At the ML-r²SCAN+U level, PuIF2 (space group Cmcm, #63) shows a ΔEf of -3.28 eV atom⁻¹.